formula & symmetry & functional & result \\
\hline
Au$_2$Na$_2$Se$_3$ & C2/c & ML-DFT-HSE06 & clamped-ion dielectric permittivity ε(∞) 6.86 \\
ThOS & P4/nmm & ML-DFT-r2SCAN & clamped-ion dielectric permittivity ε(∞) 6.62 \\
LiO$_2$Sb & P2$_1$ & ML-DFT-HSE06 & clamped-ion dielectric permittivity ε(∞) 3.80 \\
AgScS2 & R-3m & ML-DFT-r2SCAN & clamped-ion dielectric permittivity ε(∞) 7.32 \\
Na2BaS2 & P-3m1 & ML-DFT-HSE06 & clamped-ion dielectric permittivity ε(∞) 3.73 \\
N$_2$Se$_2$Sn & C2/m & ML-r²SCAN and r²SCAN+rVV10 & clamped-ion dielectric permittivity ε(∞) 5.40 \\
Ba2ZrF8 & I-42m & ML-DFT-HSE06 & clamped-ion dielectric permittivity ε(∞) 2.27 \\
C₁₅H₁₇AgN₂O₂S & P-1 & ML-r²SCAN and r²SCAN+rVV10 & clamped-ion dielectric permittivity ε(∞) 3.06 \\
HInO$_4$Sr$_3$ & I4/mcm & ML-DFT-r2SCAN & clamped-ion dielectric permittivity ε(∞) 3.79 \\
CrWO4 & C2/m & ML-r²SCANh & clamped-ion dielectric permittivity ε(∞) 6.21 \\
CdCr$_2$O$_5$ & Cmcm & ML-DFT-HSE06 & clamped-ion dielectric permittivity ε(∞) 4.66 \\
BaV$_2$O$_6$ (barium metavanadate) & C222 & ML-DFT (LDA) & clamped-ion dielectric permittivity ε(∞) 3.73 \\
Cs$_2$Ge$_3$KP$_3$ & P4/mmm & ML-DFT-r2SCAN & optical dielectric constant calculated with r2SCAN 5.72 \\
AlBiO$_3$ & Pnma & ML-DFT-r2SCAN & clamped-ion dielectric permittivity ε(∞) 5.83 \\
Ba$_2$GeMg$_2$Si & P2$_1$3 & ML-DFT-r2SCAN & optical dielectric constant calculated with r2SCAN 17.2 \\
B$_2$Li$_8$O$_4$S$_{21}$W$_6$ & P1 & ML-r²SCANh & clamped-ion dielectric permittivity ε(∞) 4.19 \\
Sr8Mg3CdSn4S16 & I-4 & ML-DFT-r2SCAN & optical dielectric constant calculated with r2SCAN 5.93 \\
CaSb2O(AlO3)2 & R32 & ML-r²SCAN+U and HSE06 & clamped-ion dielectric permittivity ε(∞) 3.15 \\
Al$_7$GaSb$_8$ & F$\bar{4}$3m & ML-DFT-r2SCAN & clamped-ion dielectric permittivity ε(∞) 10.8 \\
CaCr$_2$Se$_4$ & P2/m & ML-DFT-HSE06 & clamped-ion dielectric permittivity ε(∞) 8.00 \\
ZnNiPt2O6 & Cmmm & ML-r²SCAN+U and HSE06 & clamped-ion dielectric permittivity ε(∞) 6.77 \\
Zn2Zr3O8 & P6322 & ML-r²SCANh & clamped-ion dielectric permittivity ε(∞) 4.13 \\
SrThAs2 & P-3 & ML-r²SCAN and r²SCAN+rVV10 & clamped-ion dielectric permittivity ε(∞) 10.9 \\
B$_2$BaO$_8$Si$_2$ & P4/nmm & ML-DFT-HSE06 & clamped-ion dielectric permittivity ε(∞) 2.73 \\